* largely disordered Al3Ru/a-HfSiO4 stack: ML-r2SCAN (remark: a learned potential made the glass) unrelaxed work of separation 1.61 J/m²
* crystalline HfMoC2/a-HfSiO4 stack: ML-r2SCAN (remark: a learned potential made the glass) unrelaxed work of separation 1.29 J/m²
* crystalline AlTi on amorphous HfO2 with 2 O/nm² between them: ML-r2SCAN (remark: a learned potential made the glass) unrelaxed work of separation 3.30 J/m²
* crystalline SbRh/a-HfO2 stack, interfacial oxygen 4.5 nm⁻²: ML-r2SCAN (remark: a learned potential made the glass) unrelaxed work of separation 2.07 J/m²